a-S-Sb-P (31 at.% Sb and 26 at.% P, balance S)
functional: ML-r2SCAN with HSE06's shift
remark: a learned potential made the glass; this method failed a lab check
predicted E<sub>g</sub> (Tauc): 1.38 eV

amorphous hafnium lanthanum aluminum barium oxide (La/(Hf+La+Al+Ba) = 0.27, Al/(Hf+La+Al+Ba) = 0.19, Ba/(Hf+La+Al+Ba) = 0.08)
functional: ML-r2SCAN with HSE06's shift
remark: a learned potential made the glass; this method failed a lab check
predicted E<sub>g</sub> (Tauc): 5.55 eV